## Li$_2$BeGeS$_4$ (I-4)
an ML model of a calculation of effective masses (r2SCAN on HSE06+D3's structure, without spin-orbit coupling) results
average effective mass of holes: 0.93 m_0

## Gd$_2$Y$_4$Zn$_6$O$_{15}$ (P2$_1$/c)
ML-DFT-r2SCAN results
bulk modulus B$_0$: 143 GPa